Estimates, from a fitted model

Table. ML-estimated band gap [eV].
Li2.94Na0.06P 2.05
Eu2B5Te3ClO15 2.99
MgLiPSe4 2.35
Ga6HfS10 (P3_121, trigonal) 2.82
Li3K2Sb3O7 3.50
Pmn21 Cu1.44Au0.48Zn0.98Ge0.18Si0.85Se4 1.76
Ga2Tl4Te2Se8S 1.40
Nd2Mo3O12 3.71
Co0.6432Ni0.0268Se2 0.54
EuTlS2 1.47
ZrSrSiSe5 1.66
ordered Sr0.5Ba0.5Te 3.28
CsHgSbO3 2.91
CaKF3 10.86
CsSn0.89Ge0.11Br3 1.82
K0.03Rb0.97CdCO3F 5.12
V2LaBO8 3.26
VLiS2O7 (Cmcm, orthorhombic) 2.61
Lu0.78Tb0.22VO4 3.63
CrTiNb0.4Ta0.6O6 2.19
SrCu0.05Pd2.95O4 0.21
AlC3NS2Br5 3.24
Sr3Al9In3Ga3N17 3.31
Rb2SeI6 1.27